Calculated results with some random noise added

approximate HSE06 run on monoclinic HfO2, sulfur on the oxygen site beside niobium on the hafnium site (remark: a level of Nb_Hf–S_O may be missing) finished: location of ε(+1/0) above the valence band edge = 4.52 eV
approximate HSE06 run on rutile SnO2, F_O-N_O complex finished: +1/0 ionization level above the VBM = 1.36 eV
approximate HSE06 run on HfZrO4 (Pc), substitutional Y on the Zr site paired with substitutional Y on the Zr site at nearest-neighbour distance, an ordered alloy finished: E(0/-2) − E_VBM = 1.31 eV
approximate HSE06 run on CaF2 (Fm-3m), Na on Ca's site next to interstitial H finished: energy of the +1/0 transition above the valence band top = 1.08 eV
approximate HSE06 run on wurtzite AlN (P63mc), 1NN complex of the Hf-on-Al substitution with substitutional Y on the Al site finished: position of the 0/-1 level above the VBM = 5.01 eV
approximate HSE06 run on bixbyite Y2O3, N on O's site next to Si on Y's site finished: transition level above valence band (0/-2) = 4.96 eV
approximate HSE06 run on silicon, one Sn atom in place of a host Si atom directly beside the Pt_Si substitutional defect finished: transition level above valence band (+1/0) = 0.4 eV
approximate HSE06 run on BN (F-43m), complex of a C_N substitution and a V_B vacancy (remark: C_N–v_B(-3) may not be converged; C_N–v_B can rearrange into a lower defect) finished: energy of the -2/-3 transition above the valence band top = 4.39 eV
approximate HSE06 run on tetragonal GeO2, O vacancy beside a vacancy on the Ge site (remark: v_Ge–v_O(+2) can rearrange into a lower defect; the host may rearrange around v_Ge–v_O(+2); a lower state of v_Ge–v_O(+2) may be missing; the host may rearrange around v_Ge–v_O(+1); v_Ge–v_O can rearrange into a lower defect) finished: position of the +2/+1 level above the VBM = 0.74 eV
approximate HSE06 run on alpha-Al2O3, C_Al-C_Al complex (remark: the host may rearrange around C_Al–C_Al(0); C_Al–C_Al(0) may not be converged) finished: position of the 0/-2 level above the VBM = 5.04 eV
approximate HSE06 run on wurtzite ZnO (P63mc), F in place of one O atom paired with substitutional N on the O sublattice finished: thermodynamic +1/0 level above the valence band = 1.14 eV
approximate HSE06 run on crystalline InGaZnO4, with Ga and Zn ordered in rows, N on the O site next to a H atom at an interstitial site (remark: N_O–H_i(+5) may not be converged) finished: +5/0 charge-state transition energy above the VBM = 0.34 eV
approximate DFT-HSE06 run on 4H-silicon carbide (No. 186), Cl substitutional on C paired with a vanadium substitutional on Si (remark: Cl_C–vanadium_Si(+4) may not be converged; at or just beyond a band edge in HSE06) finished: charge-state transition level (4+/3+) referenced to the VBM = 0.41 eV
approximate HSE06 run on cubic Sc2O3 (Ia-3), extra, interstitial H atom finished: ε(+1/-1) − E_V = 3.95 eV
approximate HSE06 run on hexagonal GaN, P_N-N_i pair finished: location of ε(0/-1) above the valence band edge = 2.8 eV
approximate HSE06 run on rhombohedral LaAlO3, Sr at a La site next to a vacancy on the La site (remark: Sr_La–v_La(+1) has rearranged away from the named sites; the host may rearrange around Sr_La–v_La(+1); a lower state of Sr_La–v_La(+1) may be missing; Sr_La–v_La(0) has rearranged away from the named sites; the host may rearrange around Sr_La–v_La(0)) finished: thermodynamic +1/0 level above the valence band = 0.23 eV